Surrogate-model predictions

P63/mmc Lu(10-10) on P42/nmc ZrO2(100)
functional: ML-estimated r2SCAN+rVV10
remark: this method failed a lab check: work of separation
work of separation (WoS): 2.81 J/m²

P4/nmm Ta$_2$Se (001) on P2$_1$/c ZrO$_2$ (11$\bar{1}$)
functional: ML-estimated r2SCAN+rVV10
remark: this method failed a lab check: work of separation
work of separation (WoS): 0.43 J/m²

Ag (111)/rock salt-structured NbN (110) stack
functional: ML-estimated r2SCAN+rVV10
remark: this method has passed no lab check, and failed one on pairs that react
interfacial cleavage energy: 2.39 J/m²

P6$_3$/mcm Hf$_5$Ge$_3$ (10$\bar{1}$0) on Fm$\bar{3}$m Pb (100)
functional: ML-estimated r2SCAN+rVV10
work of separation (WoS): 2.19 J/m²

P-31m PbSb2O6(10-11) on R3m InSe(0001)
functional: ML-estimated r2SCAN+rVV10
work of separation (WoS): 0.32 J/m²

R$\bar{3}$ Ba$_2$BiSbO$_6$ (0001) on R$\bar{3}$m Al$_4$C$_3$ (0001)
functional: ML-estimated r2SCAN+rVV10
work of separation (WoS): 0.73 J/m²

P4/nmm CaHBr(001) on Fd-3m La2Sn2O7(100)
functional: ML-estimated r2SCAN+rVV10
work of separation (WoS): 0.5 J/m²

I4/mmm Pt$_2$Si (101) on Fm$\bar{3}$m HoN (100)
functional: ML-estimated r2SCAN+rVV10
remark: this method failed a lab check: work of separation
work of separation (WoS): 1.83 J/m²

Fm$\bar{3}$m Cu (110) on R$\bar{3}$m NaYS$_2$ (10$\bar{1}$4)
functional: ML-estimated r2SCAN+rVV10
remark: this method failed a lab check: work of separation
work of separation (WoS): 1.08 J/m²

P6$_3$/mmc Pm (0001) on P$\bar{3}$1m InSiTe$_3$ (0001)
functional: ML-estimated r2SCAN+rVV10
remark: this method failed a lab check: work of separation
work of separation (WoS): 1.95 J/m²

AgMg (110)/rock salt-structured NbN (001) stack
functional: ML-estimated r2SCAN+rVV10
remark: this method has passed no lab check, and failed one on pairs that react
interfacial cleavage energy: 1.43 J/m²

Fm$\bar{3}$m Pt (100) on Fm$\bar{3}$m Li$_2$O (111)
functional: ML-estimated r2SCAN+rVV10
remark: this method failed a lab check: work of separation
work of separation (WoS): 1.13 J/m²

Ag (111)/calcium hexaboride-structured LaB$_6$ (111) stack
functional: ML-estimated r2SCAN+rVV10
remark: this method has passed no lab check, and failed one on pairs that react
interfacial cleavage energy: 1.32 J/m²

Pnma Ca$_2$Ge (011) on I4/mmm CsAuCl$_3$ (112)
functional: ML-estimated r2SCAN+rVV10
work of separation (WoS): 1.64 J/m²

Fm$\bar{3}$m TiC (100) on P4$_2$/mnm MgH$_2$ (110)
functional: ML-estimated r2SCAN+rVV10
remark: this method failed a lab check: work of separation
work of separation (WoS): 1.32 J/m²

P4$_2$/mnm Ti$_2$N (210) on Fdd2 Sr$_3$As$_4$ (010)
functional: ML-estimated r2SCAN+rVV10
remark: this method failed a lab check: work of separation
work of separation (WoS): 2.29 J/m²

Pnma Sr$_2$Si (100) on Pm$\bar{3}$m SrMnO$_3$ (111)
functional: ML-estimated r2SCAN+rVV10
work of separation (WoS): 2.29 J/m²

Fm-3m Cs2PtCl6(110) on F-43m GaAs(110)
functional: ML-estimated r2SCAN+rVV10
work of separation (WoS): 0.25 J/m²

Fd$\bar{3}$m ZnRh$_2$O$_4$ (111) on Pnma SrZnO$_2$ (001)
functional: ML-estimated r2SCAN+rVV10
work of separation (WoS): 1.62 J/m²

Pnma IrSi(010) on P63/mmc Mo2GaC(0001)
functional: ML-estimated r2SCAN+rVV10
work of separation (WoS): 4.99 J/m²

I4/mcm Zr$_2$Si (101) on Fm$\bar{3}$m LiI (100)
functional: ML-estimated r2SCAN+rVV10
remark: this method failed a lab check: work of separation
work of separation (WoS): 0.84 J/m²

P$\bar{3}$m1 MgBe$_2$N$_2$ (0001) on P6$_3$/mmc TlInS$_2$ (10$\bar{1}$2)
functional: ML-estimated r2SCAN+rVV10
work of separation (WoS): 0.37 J/m²

Pm$\bar{3}$m CoGa (110) on R$\bar{3}$m RbNdO$_2$ (10$\bar{1}$4)
functional: ML-estimated r2SCAN+rVV10
remark: this method failed a lab check: work of separation
work of separation (WoS): 0.82 J/m²

Pm$\bar{3}$m MgAu (100) on Fd$\bar{3}$m ZrMo$_2$ (100)
functional: ML-estimated r2SCAN+rVV10
work of separation (WoS): 3.2 J/m²

I4$_1$/a HfGeO$_4$ (001) on Fm$\bar{3}$m KCl (100)
functional: ML-estimated r2SCAN+rVV10
work of separation (WoS): 0.32 J/m²

P$\bar{6}$2m TaN (10$\bar{1}$0) on R$\bar{3}$m HgIn (01$\bar{1}$2)
functional: ML-estimated r2SCAN+rVV10
work of separation (WoS): 2.32 J/m²

Fm$\bar{3}$m Rh (110) on P4mm PbTiO$_3$ (100)
functional: ML-estimated r2SCAN+rVV10
remark: this method failed a lab check: work of separation
work of separation (WoS): 2.07 J/m²

Pm$\bar{3}$m FeRh (100) on Fd$\bar{3}$m ZnGa$_2$O$_4$ (100)
functional: ML-estimated r2SCAN+rVV10
remark: this method failed a lab check: work of separation
work of separation (WoS): 3.33 J/m²

P$\bar{3}$1c Ti$_3$O (0001) on P6$_3$/mmc Co (0001)
functional: ML-estimated r2SCAN+rVV10
work of separation (WoS): 5.28 J/m²

Pm$\bar{3}$m NdCd (100) on P6$_3$/mmc Ti$_2$AlC (0001)
functional: ML-estimated r2SCAN+rVV10
work of separation (WoS): 2.96 J/m²

Pm$\bar{3}$m ScRh$_3$ (111) on P4/mbm Hf$_3$Si$_2$ (100)
functional: ML-estimated r2SCAN+rVV10
work of separation (WoS): 4.36 J/m²

Pm$\bar{3}$m AuZn (110) on P$\bar{6}$m2 MoP (10$\bar{1}$1)
functional: ML-estimated r2SCAN+rVV10
work of separation (WoS): 2.69 J/m²